Formula; Symmetry; Method; Interband ε_2 averaged over 800–2500 nm
In2LaCa; Fm-3m; ML-r2SCAN; 19.8
AgZnSrCa; P4mm; ML-r2SCAN; 19.1
Ca6Dy4Zr2CdRh8; P4/mmm; ML-r2SCAN; 40.5
Pd8SbSe2; I4/mcm; ML-r2SCAN; 36.8
In16Ni3Ca4; P4/mmm; ML-r2SCAN; 61.0
Pt4Sr2Ba; Immm; ML-r2SCAN; 17.1
Ta2Ba3Sb5F2; I4/mmm; ML-r2SCAN; 7.2
Mn4Nb3Ta; Pmmm; ML-r2SCAN; 15.4
MgSb2Au; P63/mmc; ML-r2SCAN; 32.1
YOTeMo2; P4/nmm; ML-r2SCAN; 10.1
DyLaBa6O8; Cmmm; ML-r2SCAN+rVV10; 2.4
W3Ir16Nb6Mn3; P42mc; ML-r2SCAN; 45.1